Estimates for ideal, clean interfaces

* CrSb(10-10)/NiAl(110) interface: ML-r2SCAN+rVV10 ideal work of separation 2.02 J m⁻²